Task: estimate the ML-DFT (r2SCAN) result for KCa2P3O10 (Pbcn).
Answer: ε_∞ (r2SCAN) 2.45

Task: estimate the ML-DFT (r2SCAN) result for Cs6MnBr8 (Fm-3m).
Answer: ε_∞ (r2SCAN) 2.57

Q: What does ML-HSE06, on the structure from r²SCAN give for BaCdO2 (R-3m)?
A: The HSE06 electronic dielectric constant is 4.06.

Task: estimate the ML-DFT (r2SCAN) result for Li2EuGeSe2S2 (C2).
Answer: ε_inf 5.73

Task: estimate the ML-DFT (r2SCAN) result for Rb2ZrH6 (Ama2).
Answer: ε_inf 3.20

Task: estimate the ML-hybrid DFT (HSE06) result for CaLa2CN4 (Cmcm).
Answer: ε_inf 5.45

Q: What does ML-r²SCAN+U and HSE06 give for BaNp3O9 (Cc)?
A: The ε_inf is 4.53.

Q: What does ML-hybrid DFT (HSE06) give for SrCaP3O2N5 (P2_1/c)?
A: The ε_inf is 3.53.

Task: estimate the ML-hybrid DFT (HSE06) result for Zn5Cu2O8 (I4/mmm).
Answer: ε_inf 5.05

Task: estimate the ML-DFT (r2SCAN) result for Tl3ClSe4 (R3c).
Answer: ε_∞ (r2SCAN) 9.1

Task: estimate the ML-r²SCAN+U and HSE06 result for Y3WO6 (R-3).
Answer: ε_inf 4.13

Task: estimate the ML-r²SCANh result for LaPrS3 (Pnma).
Answer: ε_inf 6.70

Q: What does ML-HSE06, on the structure from r²SCAN+U give for BaSr2MnO5 (I4/mcm)?
A: The ε_inf is 4.03.

Task: estimate the ML-hybrid DFT (HSE06) result for Ni(NO3)2 (P-3).
Answer: ε_inf 2.78

Q: What does ML-hybrid DFT (HSE06) give for Sr2Fe3O3S2 (Pbam)?
A: The ε_inf is 5.25.

Q: What does ML-hybrid DFT (HSE06) give for TlBaLaSi3O9 (Cc)?
A: The ε_inf is 3.07.

Q: What does ML-hybrid DFT (HSE06) give for CsNaAsH (P3m1)?
A: The ε_inf is 4.28.

Q: What does ML-hybrid DFT (HSE06) give for La8BAl7O24 (R-3)?
A: The ε_inf is 4.12.

Q: What does ML-DFT (r2SCAN) give for BeTe3CO7 (Cmc2_1)?
A: The ε_inf is 4.40.

Q: What does ML-r²SCAN+U and HSE06 give for 1:2 ordered perovskite Ba3NiNb2O9?
A: The ε_inf is 4.57.

Task: estimate the ML-hybrid DFT (HSE06) result for Cs4Fe2O5 (C2/c).
Answer: ε_inf 3.30

Q: What does ML-hybrid DFT (HSE06) give for CsNb3O8 (P21/c)?
A: The ε_inf is 3.84.

Q: What does ML-hybrid DFT (HSE06) give for KMnRhCl6 (P312)?
A: The ε_inf is 3.09.

Task: estimate the ML-hybrid DFT (HSE06) result for Ga2Mo3O12 (Pbcn).
Answer: ε_inf 3.06